Machine-learning estimates, not calculations

orthorhombic Si2N2O, nearest-neighbour pair of interstitial Co and a single O vacancy / ML-HSE06 / binding energy at E_F = the valence band's top -1.53 eV
HfZrO4 (Pc), complex of a Na_Hf substitution and substitutional Te on the O sublattice, an ordered alloy / estimated HSE06 / fixed-charge binding energy (q = +3) 4.17 eV